interface of Zn0.375Cd0.625S0.1875Se0.8125 with Ge, strained to InAs0.6875P0.3125 (110) by ML-HSE06 with spin–orbit coupling (remark: this method failed a lab check) => band offset CBM(Ge) − CBM(Zn0.375Cd0.625S0.1875Se0.8125) -0.3 eV
interface of In0.1875Al0.625Ga0.1875As with AlAs, strained to GaAs (110) by ML-HSE06 with spin–orbit coupling (remark: this method failed a lab check) => band offset CBM(AlAs) − CBM(In0.1875Al0.625Ga0.1875As) -0.1 eV
In0.0625Ga0.9375As/Al0.6875Ga0.3125As on GaAs(001) by ML-HSE06 with spin–orbit coupling (remark: this method failed a lab check) => band offset CBM(Al0.6875Ga0.3125As) − CBM(In0.0625Ga0.9375As) 0.3 eV
interface of GaAs0.25Sb0.75 with In0.4375Ga0.5625As0.8125P0.1875, strained to GaAs (001) by ML-HSE06 with spin–orbit coupling (remark: this method failed a lab check) => band offset CBM(In0.4375Ga0.5625As0.8125P0.1875) − CBM(GaAs0.25Sb0.75) -0.4 eV